These calculated values have been blurred a little, so none is exact

crystal	case	functional	remark	result
α-GaN	Be on the Ga site paired with the Ga vacancy	approximate HSE06	Be_Ga–v_Ga can rearrange into a lower defect	pair binding energy at total charge -1 0.71 eV
monoclinic HfO2	In on Hf's site next to interstitial Cu	approximate HSE06	-	binding energy (positive if they attract) (In_Hf(-1) + Cu_i(+1) → In_Hf–Cu_i(0)) 0.44 eV